Surrogate-model predictions

{"compound": "wurtzite GaN", "space_group": "P63mc", "system": "F on N's site next to a vacancy of N", "method": "ML-predicted HSE06", "remark": "shallow levels aren't counted", "ε(0/−) − Ev [eV]": 3.15}
{"compound": "α-Al2O3", "space_group": "R-3c", "system": "Fe on Al's site next to interstitial Fe", "method": "ML-estimated HSE06", "remark": "shallow levels aren't counted", "ε(+/0) − Ev [eV]": 3.95}
{"compound": "h-BN", "system": "Mn-B pair (Mnᵢ–B_N)", "method": "estimated HSE06", "remark": "shallow levels aren't counted", "ε(0/−) − Ev [eV]": 4.41}
{"compound": "B4 ZnO", "system": "Mo-In pair (Mo_Zn–In_Zn)", "method": "ML-HSE06", "remark": "shallow levels aren't counted", "ε(3+/2+) − Ev [eV]": 1.42}
{"compound": "diamond (C)", "system": "Cr-Se pair (Crᵢ–Se_C)", "method": "surrogate HSE06", "remark": "shallow levels aren't counted", "ε(2+/+) − Ev [eV]": 1.94}
{"compound": "m-ZrO₂", "system": "Ba-Al pair (Ba_Zr–Al_Zr)", "method": "ML-HSE06", "remark": "shallow levels aren't counted", "ε(−/3−) − Ev [eV]": 2.25}
{"compound": "HfZrO₄", "space_group": "Pc", "system": "vacancy-Mg pair (V_Hf–Mg_Hf), alloy in an ordered configuration", "method": "estimated HSE06", "remark": "shallow levels aren't counted", "ε(3−/4−) − Ev [eV]": 2.1}
{"compound": "4H-SiC", "space_group": "P63mc", "system": "Ag on C's site next to vanadium (V, which isn't a vacancy) on Si's site", "method": "ML-HSE06", "remark": "shallow levels aren't counted", "ε(0/−) − Ev [eV]": 1.56}
{"compound": "wurtzite AlN", "system": "Mn-B pair (Mn_Al–B_Al)", "method": "ML-predicted HSE06", "remark": "shallow levels aren't counted", "ε(2+/+) − Ev [eV]": 0.84}
{"compound": "beta-Ga₂O₃", "system": "C-C pair (Cᵢ–C_O)", "method": "ML-predicted HSE06", "remark": "shallow levels aren't counted", "ε(4+/2+) − Ev [eV]": 1.63}
{"compound": "bixbyite In₂O₃", "space_group": "Ia-3", "system": "Zn-Te pair (Zn_In–Te_O)", "method": "ML-HSE06", "remark": "shallow levels aren't counted", "ε(3+/+) − Ev [eV]": 1.31}
{"compound": "m-HfO₂", "system": "Li-H pair (Liᵢ–Hᵢ)", "method": "surrogate HSE06", "remark": "shallow levels aren't counted", "ε(0/2−) − Ev [eV]": 5.69}
{"compound": "β-Si₃N₄", "space_group": "P6₃/m", "system": "Na-Mg pair (Naᵢ–Mg_Si)", "method": "estimated HSE06", "remark": "shallow levels aren't counted", "ε(0/−) − Ev [eV]": 0.83}
{"compound": "alpha-quartz SiO2", "space_group": "P3221", "system": "C on O's site next to interstitial Li", "method": "surrogate HSE06", "remark": "shallow levels aren't counted", "ε(2+/+) − Ev [eV]": 1.26}
{"compound": "zinc-blende SiGe", "space_group": "F-43m", "system": "N on Ge's site next to interstitial K, an ordered alloy", "method": "ML-estimated HSE06", "remark": "shallow levels aren't counted", "ε(+/0) − Ev [eV]": 0.14}
{"compound": "rock-salt MgO", "system": "Ge-Cl pair (Ge_Mg–Cl_O)", "method": "ML-predicted HSE06", "remark": "shallow levels aren't counted", "ε(0/−) − Ev [eV]": 5.48}